Properties predicted by machine learning for materials that may not exist:

ML-r2SCAN meta-GGA gives CsY(SO4)2 (Pca2_1) a static dielectric constant of 7. ML-r2SCAN meta-GGA gives C8H5BrO4 (P-1) a static dielectric constant of 4.5.